Output of a DFT surrogate for materials that may not exist (not calculations):

compound & symmetry & case & theory & remark & result \\
\hline
CaMnBaP2 & P21/m & - & ML-HSE & - & estimated band gap 1.38 eV \\
Bi2Ge4O11 (110) surface & C2/c & from the bulk band edges & ML-r²SCAN & - & ionization potential 7.29 eV \\
PdFeV4 & P4/mmm & - & ML-r²SCAN & - & estimated band gap 0.00 eV \\
TaZrN3 (111) surface & Ibca & - & ML-r²SCAN & - & ionization potential 5.56 eV \\
ReV5Si2 & P-4m2 & - & ML-r²SCAN & - & shear modulus 132 GPa \\
Ru2B3 on Si(001), with segregated H & - & - & ML-r²SCAN with HSE06 band edges & this method failed a lab check & electron barrier 0.53 eV \\
Al2CoSe4 & I-42m & - & ML-r²SCAN+rVV10 & - & static dielectric constant 8.2 \\
Ni (111)/La2O3 (0001) & - & - & ML-r²SCAN+rVV10 with HSE06 band edges & - & electron barrier 2.14 eV \\
HgGa2SiAs4 & Pmn21 & (010) surface & ML-r²SCAN & - & surface energy 0.44 J/m2 \\
amorphous Yb62Si26Al12 oxynitride with 21% N & - & - & an ML model of a learned potential & - & density 4.60 g/cm³ \\
Nd4SmTbTa2N8 & C2 & (20-1) surface & ML-RPBE & - & adsorption energy of O by RPBE -1.20 eV \\
Rh4Ga2MoMnO12 & P-6m2 & - & ML-HSE & - & estimated band gap 1.29 eV \\
Ga6Ag4Y & P-6m2 & - & ML-r²SCAN & - & plasma frequency 4.77 eV \\
Zn7PbAg4Sb4Te16 & I-4 & - & ML-HSEsol & - & estimated band gap 0.84 eV \\
RuZn3/Si (110) contact, with In segregation & - & - & ML-r²SCAN with HSE06 band edges & this method failed a lab check & electron barrier 0.55 eV \\
In3Fe7 (510) surface & C2/m & - & ML-RPBE & - & adsorption energy of C by RPBE 1.98 eV \\